Estimated by a model fitted to DFT

[ML-predicted HSE06] HfZrO4 [Pc], C on O's site next to Fe on Zr's site, an ordered alloy (remark: shallow levels aren't counted): transition level above valence band (-3/-4) = 3.84 eV
[ML-predicted HSE06] 2H-moly disulfide [P63/mmc], complex formed by Nb incorporated on the Mo sublattice and Ti incorporated on the Mo sublattice: binding energy (positive if they attract) (between neutral defects) = -0.05 eV
[ML-HSE06] monoclinic hafnium(IV) oxide, complex formed by Sc incorporated on the Hf sublattice and Si incorporated on the Hf sublattice: binding energy (positive if they attract) (Sc_Hf(-1) + Si_Hf(-2) → Sc_Hf–Si_Hf(-3)) = -0.19 eV
[ML-HSE06] 2H-aluminium nitride, complex formed by C incorporated on the N sublattice and Zn incorporated on the Al sublattice: binding energy (positive if they attract) (C_N(+4) + Zn_Al(0) → C_N–Zn_Al(+4)) = 3.58 eV
[estimated HSE06] cubic boron monoarsenide, complex formed by Nb incorporated on the B sublattice and a vacant As site (remark: shallow levels aren't counted): transition level above valence band (0/-1) = 1.43 eV
[ML-predicted HSE06] corundum (aluminum(III) oxide), complex formed by La incorporated on the Al sublattice and Li incorporated on the Al sublattice (remark: shallow levels aren't counted): transition level above valence band (+1/0) = 0.96 eV
[surrogate HSE06] diamond cubic elemental silicon [Fd-3m], complex formed by Fe at an interstitial site and Fe at an interstitial site: binding energy (positive if they attract) (Fe_i(0) + Fe_i(0) → Fe_i–Fe_i(0)) = 0.35 eV
[estimated HSE06] hexagonal gallium mononitride, complex formed by Li incorporated on the Ga sublattice and vanadium at an interstitial site: binding energy (positive if they attract) (between neutral defects) = 6.5 eV
[estimated HSE06] zinc-blende gallium monoarsenide, complex formed by Te incorporated on the As sublattice and Na at an interstitial site (remark: shallow levels aren't counted): transition level above valence band (+2/0) = 1.25 eV
[ML-HSE06] zinc-blende ZnS [F-43m], F on S's site next to a vacancy of Zn: binding energy (positive if they attract) (F_S(+1) + v_Zn(0) → F_S–v_Zn(+1)) = 1.1 eV
[ML-HSE06] monoclinic gallium sesquioxide, complex formed by S incorporated on the O sublattice and C at an interstitial site: binding energy (positive if they attract) (S_O(0) + C_i(+2) → S_O–C_i(+2)) = -0.02 eV
[ML-estimated HSE06] 4H-carborundum, complex formed by a vacant C site and F at an interstitial site: binding energy (positive if they attract) (v_C(0) + F_i(-1) → v_C–F_i(-1)) = 1.97 eV
[ML-HSE06] α-quartz silicon(IV) oxide, complex formed by Se incorporated on the O sublattice and Be at an interstitial site: binding energy (positive if they attract) (Fermi level at the conduction band's bottom) = 0.53 eV
[surrogate HSE06] rutile germanium(IV) oxide, complex formed by Ti incorporated on the Ge sublattice and Cl at an interstitial site: binding energy (positive if they attract) (Ti_Ge(0) + Cl_i(-1) → Ti_Ge–Cl_i(-1)) = 0.56 eV
[ML-HSE06] monoclinic zirconium(IV) oxide [P21/c], complex formed by Sc incorporated on the Zr sublattice and Cl at an interstitial site: binding energy (positive if they attract) (Fermi level at the conduction band's bottom) = 0.17 eV
[surrogate HSE06] CaF2 [Fm-3m], Y on Ca's site next to interstitial Na: binding energy (positive if they attract) (Y_Ca(-1) + Na_i(+1) → Y_Ca–Na_i(0)) = 1.08 eV
[estimated HSE06] c-boron nitride, complex formed by Ga incorporated on the B sublattice and Na incorporated on the B sublattice: binding energy (positive if they attract) (between neutral defects) = 0.58 eV
[surrogate HSE06] rhombohedral perovskite lanthanum aluminium oxide, complex formed by Y incorporated on the Al sublattice and a vacant Al site: binding energy (positive if they attract) (Y_Al(0) + v_Al(-3) → Y_Al–v_Al(-3)) = 0.26 eV
[ML-HSE06] diamond (carbon), complex formed by a Nb substitutional and vanadium at an interstitial site (remark: shallow levels aren't counted): transition level above valence band (+1/0) = 2.97 eV
[estimated HSE06] CdTe [F-43m], In migration by the interstitial mechanism, zinc-blende, charge +3: migration barrier = 0.99 eV
[ML-predicted r²SCAN] WC-type tantalum(III) nitride [P-6m2], migration of the Br_{N}–Va_{N} pair: migration barrier = 4.81 eV
[ML-predicted HSE06] ZB indium monophosphide, complex formed by B incorporated on the In sublattice and Ge incorporated on the In sublattice: binding energy (positive if they attract) (between neutral defects) = -0.08 eV
[ML-predicted r²SCAN] zinc-blende aluminium arsenide [F-43m], migration of the N_{As}–Va_{As} pair, singly negative: migration barrier = 2.57 eV
[ML-predicted HSE06] zinc-blende Si0.5Ge0.5, complex formed by Ga incorporated on the Ge sublattice and H at an interstitial site, compositionally ordered alloy: binding energy (positive if they attract) (between neutral defects) = 1.57 eV